Estimates from a network trained on simulations for possibly hypothetical materials (not simulated directly).

Mo2VKO8 (P-3m1) by ML-r²SCAN+U and HSE06 => frequency ω of the strongest infrared-active mode 751 cm-1
CaCuIn (Imma) by ML-DFT-r2SCAN => energy change from FM to the most stable non-FM ordering 1 meV per magnetic atom
IrPt3Si2 (Pmn21) by ML-DFT-r2SCAN => resistivity–mean free path product along the worst axis 36.6 ×10⁻¹⁶ Ω m²
Y12Pt6Hf (Im-3) by ML-DFT-r2SCAN => longitudinal elastic wave velocity (v_l) 3.60 km s⁻¹